Surrogate-model predictions

1. monoclinic HfO2, complex of the O self-interstitial and Y incorporated on the Hf sublattice (O_i–Y_Hf): surrogate HSE binding energy ((Y_Hf–O_i)²⁺ formed from Y_Hf⁰ + O_i²⁺, positive = bound) 0.72 eV